Estimated by a model fitted to DFT

| Crystal | Method | Remark | W$_{sep}$ [J m⁻²] |
|---|---|---|---|
| film of Fe$_3$Al(110) on Sr$_2$NBr(10$\bar{1}$4) | estimated r2SCAN+rVV10 | this method failed a lab check: work of separation | 1.57 |
| film of Ni$_3$P(110) on Ge$_2$Sb$_2$Te$_5$(0001) | estimated r2SCAN+rVV10 | this method failed a lab check: work of separation | 0.99 |
| Al$_3$Sc(111) deposited on TaB(101) | estimated r2SCAN+rVV10 | this method has passed no lab check, and failed one on pairs that react | 3.4 |
| film of Y$_2$C$_3$(100) on Mo$_2$N(100) | estimated r2SCAN+rVV10 | - | 2.17 |
| R-3 CrGeTe3(0001) on P-3m1 La2O2S(0001) | estimated r2SCAN+rVV10 | - | 0.46 |
| film of Nb$_3$Ge(100) on Xe(111) | estimated r2SCAN+rVV10 | this method failed a lab check: work of separation | 0.24 |
| Pm-3n Nb3Sn(100) on Fd-3m NdPt2(110) | estimated r2SCAN+rVV10 | - | 3.55 |
| film of TiB(001) on HfSe$_3$(10$\bar{1}$) | estimated r2SCAN+rVV10 | this method failed a lab check: work of separation | 2.8 |
| film of Nb(110) on TaTe$_2$(20$\bar{1}$) | estimated r2SCAN+rVV10 | - | 1.81 |
| P4/nmm PrOI(001) on Pm-3m BaSnO3(100) | estimated r2SCAN+rVV10 | - | 0.37 |
| P6/mmm MgB2(10-10) on C2/m CoGe(001) | estimated r2SCAN+rVV10 | - | 4.12 |
| film of Ir$_4$Si$_5$(001) on TbMg(100) | estimated r2SCAN+rVV10 | - | 3.61 |
| film of Nb$_3$S$_4$(10$\bar{1}$0) on RuB$_2$(110) | estimated r2SCAN+rVV10 | - | 2.17 |
| Fm-3m KI(110) on I222 Ag2BaSnSe4(001) | estimated r2SCAN+rVV10 | - | 0.36 |
| film of Rh(110) on CaF$_2$(111) | estimated r2SCAN+rVV10 | this method failed a lab check: work of separation | 0.6 |
| Pnma Co2Si(100) on I4/mmm In(101) | estimated r2SCAN+rVV10 | - | 2.77 |
| Pnma PtSi(011) on P-62m Pd2Ge(10-10) | estimated r2SCAN+rVV10 | - | 2.75 |
| film of HfTe$_5$(010) on Ni$_2$B(101) | estimated r2SCAN+rVV10 | - | 1.09 |
| Cu$_3$Au(111) deposited on BaSO$_4$(100) | estimated r2SCAN+rVV10 | this method failed a lab check: a work of adhesion's change between two substrates | 0.51 |
| film of In(101) on GaP(111)B | estimated r2SCAN+rVV10 | this method failed a lab check: work of separation | 1.38 |
| P-3m1 La2O2Se(0001) on P63mc CdBr2(0001) [4H polytype] | estimated r2SCAN+rVV10 | - | 0.37 |
| CuZn(110) deposited on AlN(10$\bar{1}$0) | estimated r2SCAN+rVV10 | this method failed its lab check | 1.87 |
| film of Ni$_3$Si(110) on Nb$_2$Se(100) | estimated r2SCAN+rVV10 | - | 3.22 |
| film of Nb$_2$B$_3$(010) on TeO$_3$(0001) | estimated r2SCAN+rVV10 | this method failed a lab check: work of separation | 5.75 |